Estimated by a model fitted to DFT

| formula | method | work per unit area to separate the interface into two free surfaces [J m⁻²] |
|---|---|---|
| silica (101) (I-42d)/ZnPdF6 (0001) (R-3) | surrogate r2SCAN+rVV10 | 1.5 |
| Pm-3m LuMg(100) on Pm-3m YZn(100) | surrogate r2SCAN+rVV10 | 3.3 |